A fitted model's guesses (not first-principles results).

According to ML-r²SCAN, KGaSnSi4P2 (space group P3m1) has an electronic contribution to the dielectric constant from r2SCAN of 10.
At the ML-r²SCAN level, a (1 0 0)-oriented surface of H2 Pd7 Pm1 (space group Fm-3m, No. 225) shows a workfunction of 4.6 eV.
According to ML-r2SCAN+rVV10, tetragonal KAgO (110) with a MgCu2-type YNi2 (110) overlayer (remark: this method failed a lab check) has a work of separation of 2.4 J/m².
According to ML-r²SCAN, Ba1 P2 Re1 (space group Pmm2, No. 25) has a predicted band gap of 0.0 eV.
At the ML-r2SCAN+rVV10 with HSE06 band edges level, P-62m TaN(10-10) on P4mm BaTiO3(110), fit 2 (remark: this method failed a lab check) shows a Schottky barrier height for electrons of 0.0 eV.
According to ML-r2SCAN+rVV10, As2 Ba1 Mg2 (space group P-3m1, No. 164) has an effective mass of electrons of 0.4 m_e.
According to ML-r²SCAN, Ba1 O6 Sb2 (space group P-31m, No. 162) has a high-frequency dielectric constant ε∞ of 3.2.
At the ML-r2SCAN+rVV10 with HSE06 band edges level, a film of rhombohedral NaTlO2 (10-14) on cubic InSb (110) shows a valence band offset (NaTlO2 relative to InSb) of -2.1 eV.